Compound  Symmetry  Method  F_vib(100 K) [meV per atom]
cupric tungstate  C2/m, #12  ML-r2SCAN+U  68.9
Mg3Te2S  Cc, #9  ML-r2SCAN+rVV10  29.5
ditin trisulfide  Pnma, #62  ML-r2SCAN+rVV10  28.8
Al2BaH2  P-3m1, #164  ML-r²SCAN  93.7
RbAcBi2Mo3W2O20  C2/m  ML-r²SCAN  61.9
Rb2RhH6  C2  ML-r²SCAN  135.2
Hf3Ta  Pm-3m, #221  ML-r²SCAN  11.4
NpHfLa2S7  Pc, #7  ML-r²SCAN  29.9
W2Cu3LiO8  P-3, #147  ML-r²SCAN  58.8
MnPO4F  P-1, #2  ML-r2SCAN+U  89.4
Ga2SbP  I-42d, #122  ML-r2SCAN+rVV10  32.2
MgMnO  Imm2, #44  ML-r²SCAN  50.8